Surrogate-model predictions

ML-r²SCAN+rVV10 gives hexagonal Ti₂AlC (0001) covered by cubic scandium monoselenide (100) a work of interfacial separation of 2.55 J m-2.
ML-r²SCAN+rVV10 gives tetragonal silver gallium selenide (110) covered by rhombohedral cadmium chloride (0001) a work of interfacial separation of 0.17 J m-2.